Neural-network predictions for possibly hypothetical materials (not first-principles results)

ML-r²SCAN+rVV10 run on C14H15NO2 (P2_1) finished: electron band mass = 6.4 m_e
ML-r²SCAN+rVV10 run on CsK5I6 (C2/m) finished: electron band mass = 0.34 m_e
ML-r²SCAN run on Sc2Pt2SbAs (Pm) finished: electron band mass = 0.213 m_e
ML-r²SCAN+rVV10 run on Cs2NaTcSbBr10 (P1) finished: electron band mass = 9.8 m_e